Neural-network predictions for possibly hypothetical materials:

Q: What does ML-r2SCAN with HSE06 band edges give for a C-for-O substitution in BiYO3 (R3c, rhombohedral) (at the defect's most favorable μ limit) (remark: further charges may be stable)?
A: The defect formation energy ΔHD,q (q = +2, EF = EV) is 1.3 eV.

Q: What does ML-r2SCAN with HSE06 band edges give for a N-for-O substitution in SrSi2O5 (P-1, triclinic) (at the defect's most favorable μ limit) (remark: further charges may be stable)?
A: The defect formation energy ΔHD,q (q = +2, EF = EV) is 0.5 eV.

Task: estimate the ML-r2SCAN with HSE06 band edges result for Cr on Cu's site in Cu2ZnSiS4 (Pmn21) (in the growth that favours it most) (remark: further charges may be stable).
Answer: defect formation energy ΔHD,q (q = +2, EF = EV) 1.2 eV

Task: estimate the ML-r2SCAN+rVV10 with HSE06 band edges result for Sn on As's site in As2S3 (P21/c) (in the growth that favours it most) (remark: further charges may be stable).
Answer: defect formation energy ΔHD,q (q = +2, EF = EV) 0.4 eV

Q: What does ML-r2SCAN with HSE06 band edges give for a native Zr interstitial in BaZrP2O8 (P-1, triclinic) (at the defect's most favorable μ limit) (remark: further charges may be stable)?
A: The defect formation energy ΔHD,q (q = +2, EF = EV) is -2.5 eV.

Task: estimate the ML-r2SCAN with HSE06 band edges result for a native S interstitial in sodium yttrium sulfide (NaYS2) (R-3m, rhombohedral) (at the defect's most favorable μ limit) (remark: further charges may be stable).
Answer: defect formation energy ΔHD,q (q = +2, EF = EV) 0.8 eV

Task: estimate the ML-r2SCAN with HSE06 band edges result for the Ge vacancy in Mg3GeO5 (P21, monoclinic) (at the defect's most favorable μ limit) (remark: further charges may be stable).
Answer: defect formation energy ΔHD,q (q = +2, EF = EV) 3.8 eV

Task: estimate the ML-r2SCAN with HSE06 band edges result for a Te-on-Na antisite defect in InBa2NaTe3 (R3m, rhombohedral) (at the defect's most favorable μ limit) (remark: further charges may be stable).
Answer: defect formation energy ΔHD,q (q = +2, EF = EV) 0.7 eV